ML-HSE06 + spin-orbit coupling predicts that the interface of In0.4375Ga0.5625As0.75P0.25 with Si0.59375Ge0.3125Sn0.09375, coherently strained to (001)-oriented Si0.96875Ge0.03125 (remark: this method failed a lab check) has a barrier height for electrons going from the first layer to the second layer of -0.1 eV. ML-HSE06 + spin-orbit coupling predicts that the interface of GaAs0.625Sb0.375 with In0.6875Ga0.3125P, coherently strained to (001)-oriented InP (remark: this method failed a lab check) has a barrier height for electrons going from the first layer to the second layer of 0.0 eV. ML-HSE06 + spin-orbit coupling gives the interface of In0.125Ga0.875P with In0.1875Ga0.8125As0.9375P0.0625, coherently strained to (001)-oriented GaAs (remark: this method failed a lab check) a barrier height for electrons going from the first layer to the second layer of -0.3 eV. ML-HSE06 + spin-orbit coupling predicts that the interface of In0.375Ga0.625As with In0.125Al0.875P, coherently strained to (001)-oriented GaAs0.61P0.39 (remark: this method failed a lab check) has a barrier height for electrons going from the first layer to the second layer of 0.1 eV. ML-HSE06 + spin-orbit coupling gives the interface of GaN with In0.125Al0.8125Ga0.0625N, coherently strained to (0001)-oriented AlN (remark: this method failed a lab check) a barrier height for electrons going from the first layer to the second layer of 0.5 eV. ML-HSE06 + spin-orbit coupling gives the interface of AlSb with Al0.8125Ga0.1875As0.25Sb0.75, coherently strained to (001)-oriented GaAs (remark: this method failed a lab check) a barrier height for electrons going from the first layer to the second layer of 0.1 eV. ML-HSE06 + spin-orbit coupling gives AlAs0.25P0.75/In0.0625Al0.1875Ga0.75As0.5P0.5 on GaAs(001) (remark: this method failed a lab check) a barrier height for electrons going from the first layer to the second layer of 0.5 eV. ML-HSE06 + spin-orbit coupling gives the interface of MgS0.75Te0.25 with In0.5Al0.5As, coherently strained to (001)-oriented InP (remark: this method failed a lab check) a barrier height for electrons going from the first layer to the second layer of -0.6 eV. ML-HSE06 + spin-orbit coupling predicts that In0.4375Al0.375Ga0.1875As0.875Sb0.125/In0.375Al0.625As on InP(110) (remark: this method failed a lab check) has a barrier height for electrons going from the first layer to the second layer of 0.2 eV. ML-HSE06 + spin-orbit coupling predicts that the interface of In0.75Al0.1875Ga0.0625As with In0.375Ga0.625As, coherently strained to (001)-oriented In0.875Al0.125As (remark: this method failed a lab check) has a barrier height for electrons going from the first layer to the second layer of -0.1 eV. ML-HSE06 + spin-orbit coupling gives the interface of Si0.40625Ge0.5Sn0.09375 with Si0.09375Ge0.78125Sn0.125, coherently strained to (001)-oriented InP (remark: this method failed a lab check) a barrier height for electrons going from the first layer to the second layer of 0.0 eV. ML-HSE06 + spin-orbit coupling gives Hg0.0625Mg0.9375S/GaAs on GaAs(001) (remark: this method failed a lab check) a barrier height for electrons going from the first layer to the second layer of -0.2 eV. ML-HSE06 + spin-orbit coupling gives the interface of In0.5625Al0.4375As0.6875Sb0.3125 with In0.25Al0.75Sb, coherently strained to (001)-oriented GaSb (remark: this method failed a lab check) a barrier height for electrons going from the first layer to the second layer of 0.7 eV. ML-HSE06 + spin-orbit coupling predicts that In0.125Ga0.875As0.8125Sb0.1875/In0.3125Ga0.6875As on GaAs0.0625P0.9375(001) (remark: this method failed a lab check) has a barrier height for electrons going from the first layer to the second layer of -0.1 eV. ML-HSE06 + spin-orbit coupling predicts that the interface of Si0.75Ge0.125Sn0.125 with Si0.9375Ge0.0625, coherently strained to (110)-oriented Si (remark: this method failed a lab check) has a barrier height for electrons going from the first layer to the second layer of 0.2 eV. ML-HSE06 + spin-orbit coupling predicts that AlAs0.9375P0.0625/GaP on AlP(001) (remark: this method failed a lab check) has a barrier height for electrons going from the first layer to the second layer of 0.4 eV. ML-HSE06 + spin-orbit coupling gives the interface of Zn0.8125Cd0.1875Se0.3125Te0.6875 with Al0.3125Ga0.6875Sb, coherently strained to (001)-oriented InAs (remark: this method failed a lab check) a barrier height for electrons going from the first layer to the second layer of 0.2 eV. ML-HSE06 + spin-orbit coupling gives the interface of In0.5625Ga0.4375As with In0.375Al0.625Sb, coherently strained to (001)-oriented InP (remark: this method failed a lab check) a barrier height for electrons going from the first layer to the second layer of 0.9 eV. ML-HSE06 + spin-orbit coupling predicts that InAs0.375P0.625/In0.5625Al0.4375P on InP(001) (remark: this method failed a lab check) has a barrier height for electrons going from the first layer to the second layer of 0.6 eV. ML-HSE06 + spin-orbit coupling predicts that the interface of Hg0.375Zn0.625S0.125Te0.875 with In0.0625Al0.9375As, coherently strained to (110)-oriented GaSb (remark: this method failed a lab check) has a barrier height for electrons going from the first layer to the second layer of 0.1 eV. ML-HSE06 + spin-orbit coupling predicts that the interface of In0.6875Al0.125Ga0.1875P with AlAs0.1875Sb0.8125, coherently strained to (001)-oriented GaAs (remark: this method failed a lab check) has a barrier height for electrons going from the first layer to the second layer of -0.1 eV. ML-HSE06 + spin-orbit coupling gives the interface of Al0.375Ga0.625As with AlAs0.6875P0.0625Sb0.25, coherently strained to (001)-oriented Ge (remark: this method failed a lab check) a barrier height for electrons going from the first layer to the second layer of -0.2 eV. ML-HSE06 + spin-orbit coupling gives Ge/In0.8125Al0.1875As0.3125P0.6875 on InP(001) (remark: this method failed a lab check) a barrier height for electrons going from the first layer to the second layer of 0.3 eV. ML-HSE06 + spin-orbit coupling gives the interface of In0.3125Al0.6875P with Al0.3125Ga0.6875P, coherently strained to (001)-oriented Al0.5Ga0.5P (remark: this method failed a lab check) a barrier height for electrons going from the first layer to the second layer of 0.3 eV.